The following values are all machine-learning estimates of the named functional's results, rather than calculations or measurements. Some random noise has been added.

ML-predicted r2SCAN+rVV10 relaxed separation energy per unit area for the Ag(001)-on-Si-terminated V3Si(111) interface carrying hydrogen at an areal density of 10.6 nm^-2 (remark: this method has passed no lab check, and failed one on pairs that react): 1.3 J/m2.
According to ML-predicted r²SCAN, the interfacial work of separation (both surfaces relaxed, impurity retained by the one that binds it more strongly) for the Sn(100)/V-terminated V2AlC(0001) interface with chromium at an areal density of 5.2 nm^-2 (remark: not checked against measurements) equals 3.39 J/m2.
Evaluating the work of separation (relaxed separated slabs minus the joined interface, per unit area, with the impurity on its preferred side) for Ta(110) on MoN(10-10) with 3.1 atoms of hydrogen per square nanometre between them (remark: not checked against measurements) with ML-predicted r²SCAN gives 3.53 J/m2.
With ML-predicted r2SCAN+rVV10, the separation energy per unit area (after relaxation, impurity kept on the side that minimizes the energy) for the Ag(111)/MoB(110) interface after the addition of 2/3 ML of titanium (remark: this method has passed no lab check, and failed one on pairs that react) is 2.6 J/m2.
ML-predicted r2SCAN+rVV10 puts the relaxed work of separation (cost per unit area of detaching the film, with the impurity on the more favourable face) for a layer of Be(0001) on a substrate of B-terminated NbB2(0001) with 6.9 boron atoms per square nanometre sandwiched between them (remark: this method has passed no lab check, and failed one on pairs that react) at 2.2 J/m2.
Our ML-predicted r2SCAN+rVV10 estimate of the work of separation for an overlayer of Rh(111) on LiF(110) with 3.8e14 chlorine atoms per square centimetre at the buried interface (remark: this method failed a lab check: a work of adhesion's change between two substrates) is about 0.38 J/m2.
The short answer is that the ML-predicted r2SCAN+rVV10 relaxed interfacial work of separation for baddeleyite-structured HfO2(001) coated with Ru(0001), with 6.3e14 atoms/cm² of chlorine at the boundary (remark: this method failed a lab check: a work of adhesion's change between two substrates) is about 0.7 J/m2.
Estimated relaxed interfacial work of separation for Cu(001)/SnO2(110) with 7.0e14 atoms/cm² of titanium between film and substrate (remark: not checked against measurements) (ML-predicted r²SCAN): about 1.05 J/m2.
With the ML-predicted r2SCAN+rVV10 functional, the interfacial work of separation (both surfaces relaxed, impurity retained by the one that binds it more strongly) for the interface between Tl(0001) and TaN-terminated ε-TaN-structured TaN(11-21) containing 13.3 hydrogen atoms per square nanometre (remark: this method has passed no lab check, and failed one on pairs that react) works out to 0.75 J/m2.
The ML-predicted r²SCAN result for the work of separation of C49-structured TiSi2(111) coated with Cu3Au(111), with 0.46 ML of fluorine at the boundary (remark: not checked against measurements) is 0.4 J/m2.
The table lists the ML-predicted r2SCAN+rVV10 work of separation (relaxed, with the impurity staying on whichever surface gives the lower energy) for TiSi(110) covered first with chlorine impurities at 1.3e15 cm⁻² and then with Au(001) (remark: this method has passed no lab check, and failed one on pairs that react) as 0.3 J/m2.
